Q: What does ML-HSE06 + spin-orbit coupling give for the interface of InAs with Al₀.₆₈₇₅In₀.₃₁₂₅As, coherently strained to (001)-oriented In₀.₉₃₇₅Ga₀.₀₆₂₅As (remark: this method failed a lab check)?
A: The electron barrier from the first layer into the second is 0.89 eV.